formula; space group; case; functional; remark; E(0/1+) - E_VBM [eV]
strontium monofluorophosphate; P2_1/c, monoclinic; Y at the Sr position (YSr); ML-r2SCAN+rVV10 with HSE06 band edges; further charges may be stable; 6.34
rhombohedral samarium oxyfluoride; -; Zr at the Sm position (ZrSm); ML-DFT-HSE06; "further charges may be stable; 4f levels left out"; 5.38
Zn2AlO2N; Cmc21; Si on Al's site; ML-DFT-HSE06; further charges may be stable; 3.30
InHg2CuS4; Pmn21, No. 31; Er substitutional on Cu; ML-r2SCAN with HSE06 band edges; "further charges may be stable; 4f levels left out"; 0.75
potassium arsenite; Pbca, orthorhombic; K self-interstitial (K_{i}); ML-DFT-HSE06; further charges may be stable; 3.50
CdGeTeSe; P3m1, trigonal; Zn at the Cd position (ZnCd); ML-DFT-HSE06; further charges may be stable; 0.01
GeTe2O6; P2_1/c, monoclinic; B at the O position (BO); ML-DFT-HSE06; further charges may be stable; 3.01
ZnAg2GeS4; I-4, tetragonal; Al at the Zn position (AlZn); ML-DFT-HSE06; further charges may be stable; 2.14
zinc tungsten nitride ZnWN2; P6_3/mmc, hexagonal; W self-interstitial (W_{i}); ML-DFT-HSE06; further charges may be stable; 0.80
BeSiAsP; Cc, monoclinic; vanadium at the Be position; ML-r2SCAN with HSE06 band edges; further charges may be stable; 1.04
barium calcium zinc arsenide Ba2Ca10Zn3As10; Pnnm, orthorhombic; Ca self-interstitial (Ca_{i}); ML-DFT-HSE06; further charges may be stable; 1.10
ZnIn2SnP4; I-42m; Al on Sn's site; ML-r2SCAN with HSE06 band edges; further charges may be stable; 0.01
ThNI; P4/nmm; Mn on Th's site; ML-DD-RSH-CAM; further charges may be stable; 0.17
rubidium lanthanum gallium oxide Rb2LaGaO4; P-3m1, trigonal; La on the Rb site (LaRb); ML-DFT-HSE06; further charges may be stable; 4.21
Li2PtI6O18; P3, trigonal; N at the O position (NO); ML-r2SCAN with HSE06 band edges; further charges may be stable; 1.54
palmierite-type Sr3V2O8; -; O self-interstitial (O_{i}); ML-DD-RSH-CAM; further charges may be stable; 2.15
actinium trichloride; P6_3/m, hexagonal; S at the Cl position (SCl); ML-r2SCAN+rVV10 with HSE06 band edges; further charges may be stable; 1.85
ErCuSe2; I-42d, No. 122; Er on the Cu site; ML-DFT-HSE06; "further charges may be stable; 4f levels left out"; 1.86
In3AlN4; Cm; Ge on In's site; ML-DD-RSH-CAM; further charges may be stable; 1.59
YMg2SbN4; Pmn2_1, orthorhombic; Y on the Mg site (YMg); ML-DFT-HSE06; further charges may be stable; 2.87
CdKPO4; Cmcm, orthorhombic; Sm at the Cd position (SmCd); ML-r2SCAN with HSE06 band edges; "further charges may be stable; 4f levels left out"; 4.18
AlCaSiO4Br; C2/c, monoclinic; Br monovacancy (VBr); ML-r2SCAN with HSE06 band edges; further charges may be stable; 4.28
beryllia; Fm-3m, cubic; Cl at the O position (ClO); ML-r2SCAN with HSE06 band edges; further charges may be stable; 7.46
indium aluminum arsenide InAl2As3; Cc, monoclinic; As on the In site (AsIn); ML-DFT-HSE06; further charges may be stable; 0.92